{"formula": "monoclinic BiSe₆Y₃", "sg": "P2₁/m", "case": "bismuth vacancy diffusion, ion charge: 3, path: the easiest", "xc": "ML-r2SCAN+rVV10 on a learned potential's paths", "barrier height for migration [eV]": 1.40}
{"formula": "triclinic Mo₂Nb₃Zr₄", "sg": "P1̄", "case": "(2̄11) face", "xc": "ML-DFT-PBEsol", "surface energy per unit area [J m⁻²]": 2.07}
{"formula": "1L GaS supported on VN (100)", "xc": "ML-r2SCAN+rVV10", "energy per unit area to separate the interface into unrelaxed slabs [J m⁻²]": 0.49}
{"formula": "monoclinic CaO₉Sr₂Ti₃", "sg": "P2₁/m", "xc": "ML-DFT (r2SCAN)", "remark": "without LO-TO splitting", "top zone-centre optical mode [cm-1]": 853}
{"formula": "monoclinic AgAl₂LiS₆Sr₂", "sg": "P2₁/c", "case": "temperature: 300", "xc": "ML-DFT (r2SCAN)", "isotropic average of the lattice thermal conductivity tensor at 300 K without isotopic disorder (phonon Boltzmann equation, r2SCAN meta-GGA) [W/mK]": 0.65}
{"formula": "RbLi2SbS4", "sg": "Cmmm", "xc": "ML-r2SCAN+rVV10", "average electron effective mass [m_0]": 0.69}
{"formula": "Sr4CoIn", "sg": "F-43m", "xc": "ML-r2SCAN+rVV10", "shear modulus G [GPa]": 12.2}
{"formula": "orthorhombic Cs₃PtRbTe", "sg": "Pmc2₁", "case": "(021) face", "xc": "ML-r2SCAN+rVV10", "surface energy per unit area [J m⁻²]": 0.31}
{"formula": "tetragonal Ir₂Nb₅V", "sg": "P4̄m2", "case": "(112) face", "xc": "ML-DFT (r2SCAN)", "electron work function [eV]": 4.00}
{"formula": "R3̄m YOF (0001)/R3̄m LiCoO₂ (101̄4) stack", "xc": "ML-r2SCAN+rVV10 with HSE06 band edges", "barrier height for holes going from YOF to LiCoO₂ [eV]": -1.25}
{"formula": "glassy Ge₀.₃₉Si₀.₁₈Sb₀.₁₂Se₀.₃₁", "xc": "ML-DFT (r2SCAN)", "remark": "a learned potential made the glass", "total dielectric constant (electronic + ionic)": 17.9}
{"formula": "glassy Si–B–N (6 at.% Si, 77 at.% B and 17 at.% N, density 2.456 g/cm³)", "xc": "ML-r2SCAN+rVV10", "remark": "a learned potential made the glass", "modulus of elasticity in tension [GPa]": 301}
{"formula": "PbHfO₃/KTaₓNb₁₋ₓO₃ (x = 0.5), (001) orientation, at the in-plane lattice constant of SrTiO₃", "xc": "an ML model of a dielectric-dependent hybrid + spin-orbit coupling", "remark": "this method failed a lab check", "barrier height for holes going from PbHfO₃ to KTa₀.₅Nb₀.₅O₃ [eV]": 1.02}
{"formula": "monoclinic Cr₃Ir₇", "sg": "C2/m", "xc": "ML-r2SCAN, from the Fermi surface", "mean plasma energy ħω_p [eV]": 4.14}
{"formula": "AlₓGa₁₋ₓAs (x = 0.5625)/MgS₁₋ₓSeₓ (x = 0.3125), (110) orientation, at the in-plane lattice constant of In₀.₄₇₅Al₀.₅₂₅As", "xc": "ML-HSE06 + spin-orbit coupling", "remark": "this method failed a lab check", "barrier height for electrons going from Al₀.₅₆₂₅Ga₀.₄₃₇₅As to MgS₀.₆₈₇₅Se₀.₃₁₂₅ [eV]": 0.20}
{"formula": "monoclinic CdCu₂S₂Se₂Sn", "sg": "C2", "case": "phosphorus atom occupying a selenium lattice site (P_Se), in the growth that favours it most", "xc": "ML-r2SCAN with HSE06 band edges", "remark": "further charges may be stable", "formation energy (EF = Eg/2) [eV]": 1.24}